Estimates, from a fitted model

For each compound: ML-estimated thermal expansion coefficient [10⁻⁶/K]; ML-estimated enthalpy of formation [eV/atom]; ML-estimated average volume per atom [Å³ per atom]; ML-estimated polycrystalline bulk modulus [GPa]; ML-estimated rigidity modulus [gigapascals]
Ca5 O21 Si2 W6 | 7.6 -2.7 12.22 135 61
Ca1 Ga2 Ge1 Se6 | 11.1 -0.9 25.3 38.9 19
manganese zinc oxide Mn₀.₄₁Zn₀.₅₉O | 7.7 -1.9 11.72 137 48
As2 Cu1 Ni1 O7 (C2) | 7.8 -1.3 11.85 77 39
HfTiAlC | 7.6 -0.76 15.00 148 110
SrSnAs2O8 (C2/c) | 8.3 -2.0 14.17 59 37
SrYbGe4N7 | 5.9 -0.71 12.85 148 80
Cd0.77Mg0.23O | 13.5 -1.7 12.21 147 57